Source of all values: a machine-learned model estimating the named method's output, not calculations or measurements. Some random noise has been added.

Estimated r2SCAN | the amorphous Nb0.9Ti0.1O2.45/SiGe(001) heterointerface hosting a single Fe interstitial (remark: an idealized interface; a learned potential made the glass) | dopant segregation energy | -0.1 eV
Note that the estimated HSE06 defect-defect binding energy for the 1NN complex of an extra Hf atom between lattice sites with an extra W atom between lattice sites in SnO (remark: all defects neutral) is about 0.0 eV.
Applied to Rh(001)/bixbyite-type In2O3(110) with a sheet density of 1.2e15 P atoms per cm² between film and substrate (remark: not checked against measurements), estimated r2SCAN gives the relaxed separation work (lower of the values for leaving the impurity on the film or on the substrate) as about 1.0 J/m².
The estimated r2SCAN relaxed separation work for an overlayer of W(110) on baddeleyite-type HfO2(001) with 8.8e14 atoms/cm² of N at the buried interface (remark: not checked against measurements) is 0.7 J/m2.
